RuCa₆Dy₃NbO₁₅: ML-estimated thermal conductivity = 1.03 W/(m K)
This thesis concerns MgK₄P₂, which has an ML-estimated thermal conductivity k of 1.93 W/(m K).
Working with Re₂C₃? Remember its ML-estimated thermal conductivity is 14.3 W/(m K).
The room-temperature ML-estimated thermal conductivity for BiMgAs is approximately 12.0 W/(m K).
The ML-estimated thermal conductivity of CaMg₂Ge₂ is 4.0 W/m·K.
Input parameters for BaZrSiO5: ML-estimated thermal conductivity κ = 5.7 W/(m K)
Sc₀.₉₈Yb₁.₀₂Si₂O₇ features an ML-estimated heat conductivity of 4.33 W/(m K).